Machine-learning estimates, not calculations

R-3c Ga$_{2}$O$_{3}$ (0001) covered by F-43m LiZnN (110) / ML-estimated r2SCAN+rVV10 / interfacial work of separation: 1.9 J m⁻²
P63/mmc NiAs(10-11) on Pa-3 RuS2(100) / ML-estimated r2SCAN+rVV10 (remark: this method failed a lab check: work of separation) / interfacial work of separation: 1.5 J m⁻²
F-43m SiC (100) covered by P6$_{3}$/mmc Hf (10-11) / ML-estimated r2SCAN+rVV10 (remark: this method failed a lab check: work of separation) / interfacial work of separation: 5.8 J m⁻²
Ir (001)/MoSi$_{2}$ (110) (molybdenum disilicide structure) / ML-estimated r2SCAN+rVV10 (remark: this method has passed no lab check, and failed one on pairs that react) / interfacial work of separation: 5.3 J m⁻²
R-3m Bi2Te3(0001) on P-3m1 MgCl2(0001) / ML-estimated r2SCAN+rVV10 / interfacial work of separation: 0.2 J m⁻²
Pm-3m RbHgF$_{3}$ (100) covered by P4/mmm MnAl (001) / ML-estimated r2SCAN+rVV10 (remark: this method failed a lab check: work of separation) / interfacial work of separation: 3.5 J m⁻²
P63mc CdSe(0001)A on F-43m InP(111)B / ML-estimated r2SCAN+rVV10 / interfacial work of separation: 1.9 J m⁻²
Im-3m Ta (110) covered by P4$_{2}$/n Hf$_{3}$Ge (110) / ML-estimated r2SCAN+rVV10 / interfacial work of separation: 4.4 J m⁻²
Nb (110)/Ni$_{2}$Si (100) (Co2Si structure) / ML-estimated r2SCAN+rVV10 (remark: this method has passed no lab check, and failed one on pairs that react) / interfacial work of separation: 4.1 J m⁻²
Fm-3m VH$_{2}$ (111) covered by Fd-3m YNi$_{2}$ (100) / ML-estimated r2SCAN+rVV10 / interfacial work of separation: 2.8 J m⁻²
P63mc AlN(11-20) on Pcca BiGaO3(010) / ML-estimated r2SCAN+rVV10 / interfacial work of separation: 1.4 J m⁻²
P6$_{3}$/mmc Ti$_{2}$AlN (0001) covered by P-3m1 PdTe$_{2}$ (0001) / ML-estimated r2SCAN+rVV10 / interfacial work of separation: 3 J m⁻²
P-4m2 AlGaAs$_{2}$ (112) [zincblende (110)] covered by Fm-3m Ir (100) / ML-estimated r2SCAN+rVV10 (remark: this method failed a lab check: work of separation) / interfacial work of separation: 3.8 J m⁻²
P6$_{4}$22 TaSi$_{2}$ (10-10) covered by Fm-3m NiSi$_{2}$ (110) / ML-estimated r2SCAN+rVV10 / interfacial work of separation: 2.7 J m⁻²
R-3 CaSnO$_{3}$ (01-12) covered by Pm-3m RbAu (110) / ML-estimated r2SCAN+rVV10 / interfacial work of separation: 0.7 J m⁻²
P-3m1 CaZn$_{2}$P$_{2}$ (10-11) covered by P6$_{3}$/mmc Ru (0001) / ML-estimated r2SCAN+rVV10 (remark: this method failed a lab check: work of separation) / interfacial work of separation: 2.3 J m⁻²
Fd-3m Pd$_{13}$Te$_{3}$ (111) covered by I4/mmm MoSi$_{2}$ (110) / ML-estimated r2SCAN+rVV10 / interfacial work of separation: 3.5 J m⁻²
Fm-3m NaBr (110) covered by Fd-3m MgSc$_{2}$S$_{4}$ (110) / ML-estimated r2SCAN+rVV10 / interfacial work of separation: 0.5 J m⁻²
F-43m BN (100) covered by Fm-3m Rh (110) / ML-estimated r2SCAN+rVV10 (remark: this method failed a lab check: work of separation) / interfacial work of separation: 3.4 J m⁻²
R3m MoS$_{2}$ (0001) covered by Pnma CaZrO$_{3}$ (100) / ML-estimated r2SCAN+rVV10 / interfacial work of separation: 0.5 J m⁻²
Pnma SrCaSi (100) covered by P6/mmm TaB$_{2}$ (10-11) / ML-estimated r2SCAN+rVV10 (remark: this method failed a lab check: work of separation) / interfacial work of separation: 1.3 J m⁻²
Fm-3m Ac (110) covered by Pm-3m ScAl$_{3}$ (110) / ML-estimated r2SCAN+rVV10 / interfacial work of separation: 2.1 J m⁻²
I4$_{1}$/amd Zr$_{9}$S$_{2}$ (001) covered by P4/nmm Ta$_{2}$Se (001) / ML-estimated r2SCAN+rVV10 / interfacial work of separation: 1.6 J m⁻²
Fd-3m YNi$_{2}$ (100) covered by P4/nmm ZrSiS (001) / ML-estimated r2SCAN+rVV10 / interfacial work of separation: 2.1 J m⁻²
I4/mcm Ta$_{2}$B (211) covered by P4/nmm ZrSiSe (001) / ML-estimated r2SCAN+rVV10 / interfacial work of separation: 1.8 J m⁻²
Pm-3m TmMg (110) covered by Cmcm VB (010) / ML-estimated r2SCAN+rVV10 / interfacial work of separation: 3.5 J m⁻²
Immm V3B4(112) on Im-3m Fe(111) / ML-estimated r2SCAN+rVV10 / interfacial work of separation: 5 J m⁻²
I4/m Nb$_{5}$Se$_{4}$ (100) covered by P6$_{3}$/m Nb$_{3}$S$_{4}$ (10-10) / ML-estimated r2SCAN+rVV10 / interfacial work of separation: 1.7 J m⁻²
Pm-3m NbO (100) covered by P-62m TaN (10-10) / ML-estimated r2SCAN+rVV10 / interfacial work of separation: 4.2 J m⁻²
Pca2$_{1}$ ZrO$_{2}$ (110) covered by R-3c LaAlO$_{3}$ (10-14) / ML-estimated r2SCAN+rVV10 / interfacial work of separation: 2.5 J m⁻²
Fm-3m Rb$_{2}$SnCl$_{6}$ (111) covered by Pm-3m VTc (100) / ML-estimated r2SCAN+rVV10 (remark: this method failed a lab check: work of separation) / interfacial work of separation: 2 J m⁻²
Be (0001)/VB (111) (CrB structure) / ML-estimated r2SCAN+rVV10 (remark: this method has passed no lab check, and failed one on pairs that react) / interfacial work of separation: 4.3 J m⁻²